Surrogate-model predictions

Compound, Theory, Remark, Result
Mg3Nb6O11(11-20) covered by Cu2SiSe3(010), ML-r2SCAN+rVV10, -, ideal work of separation (W_sep) 1.17 J m-2
Ni(111) covered by VH2(110), ML-r2SCAN+rVV10, -, ideal work of separation (W_sep) 3.62 J m-2
BaGeF6(01-12) covered by tetragonal MoO2(001), ML-r2SCAN+rVV10, this method failed a lab check: work of separation, ideal work of separation (W_sep) 1.04 J m-2
YPt3(100) covered by TaNi3(001), ML-r2SCAN+rVV10, -, ideal work of separation (W_sep) 4.24 J m-2
RuSi(100) covered by RbCl(100), ML-r2SCAN+rVV10, -, ideal work of separation (W_sep) 0.76 J m-2
MnP-type IrSi(011) with an In(101) overlayer, ML-r2SCAN+rVV10, "this method has passed no lab check, and failed one on pairs that react", separation work 1.87 J m-2
P-3m1 Ta2C(10-10) on P-6m2 WC(10-10), ML-r2SCAN+rVV10, -, ideal work of separation (W_sep) 5.92 J m-2
AuSn(0001) covered by MoP(10-11), ML-r2SCAN+rVV10, -, ideal work of separation (W_sep) 2.34 J m-2
Al2O3(0001) (corundum type) with a Pd(111) overlayer, ML-r2SCAN+rVV10, this method failed a lab check: a work of adhesion's change between two substrates, separation work 1.33 J m-2
TiN(100) covered by Nb(111), ML-r2SCAN+rVV10, -, ideal work of separation (W_sep) 2.51 J m-2
CeO2(111) covered by SrSn(010), ML-r2SCAN+rVV10, this method failed a lab check: work of separation, ideal work of separation (W_sep) 1.13 J m-2
Fm-3m Ag(111) on P4/nmm ZrSiSe(001), ML-r2SCAN+rVV10, -, ideal work of separation (W_sep) 0.81 J m-2
Mg3BN3(10-10) covered by Ag2BaSnSe4(010), ML-r2SCAN+rVV10, -, ideal work of separation (W_sep) 0.63 J m-2
LiO(10-12) covered by FeSi(100), ML-r2SCAN+rVV10, -, ideal work of separation (W_sep) 3.94 J m-2
Fd-3m LaRh2(111) on Pm-3m HfIr3(100), ML-r2SCAN+rVV10, -, ideal work of separation (W_sep) 3.92 J m-2
t-HfO2(101) covered by Ho(0001), ML-r2SCAN+rVV10, this method failed a lab check: work of separation, ideal work of separation (W_sep) 2.22 J m-2
rhombohedral CuAlO2(01-12) covered by TiO(001), ML-r2SCAN+rVV10, this method failed a lab check: work of separation, ideal work of separation (W_sep) 1.18 J m-2
Ag2SiS3(10-1) covered by WSe2(0001), ML-r2SCAN+rVV10, -, ideal work of separation (W_sep) 0.25 J m-2
NiF2(100) covered by Ag2O3(010), ML-r2SCAN+rVV10, -, ideal work of separation (W_sep) 0.77 J m-2
Fm-3m SnTe(100) on Pnnm CaBr2(010), ML-r2SCAN+rVV10, -, ideal work of separation (W_sep) 0.32 J m-2
NiGe(011) covered by AuSn(10-10), ML-r2SCAN+rVV10, -, ideal work of separation (W_sep) 1.85 J m-2
P63/mmc Hf(10-11) on P-3m1 SiTe2(10-10), ML-r2SCAN+rVV10, -, ideal work of separation (W_sep) 2.81 J m-2
ZrNi3(0001) covered by Mo(100), ML-r2SCAN+rVV10, -, ideal work of separation (W_sep) 4.16 J m-2
scheelite-type CaWO4(001) with an In(101) overlayer, ML-r2SCAN+rVV10, this method failed a lab check: a work of adhesion's change between two substrates, separation work 0.36 J m-2
MgPd(110) covered by Mo3B2(201), ML-r2SCAN+rVV10, -, ideal work of separation (W_sep) 3.39 J m-2
Pmn21 Cu2CdGeS4(010) on P63mc GaN(10-10), ML-r2SCAN+rVV10, -, ideal work of separation (W_sep) 0.74 J m-2
P63/mmc AuSn(0001) on P-3m1 HfS2(0001), ML-r2SCAN+rVV10, this method failed a lab check: work of separation, ideal work of separation (W_sep) 0.54 J m-2
MnF2(110) covered by Al(111), ML-r2SCAN+rVV10, this method failed a lab check: work of separation, ideal work of separation (W_sep) 0.86 J m-2
V3S(101) covered by Zr2Ni(110), ML-r2SCAN+rVV10, -, ideal work of separation (W_sep) 3.66 J m-2
Zn(10-10) covered by Ta2B(101), ML-r2SCAN+rVV10, -, ideal work of separation (W_sep) 3.34 J m-2
Pnma Ca3SiO(100) on Fm-3m RbCl(110), ML-r2SCAN+rVV10, -, ideal work of separation (W_sep) 0.52 J m-2
CdAs2(110) covered by MnPt(101), ML-r2SCAN+rVV10, this method failed a lab check: work of separation, ideal work of separation (W_sep) 1.63 J m-2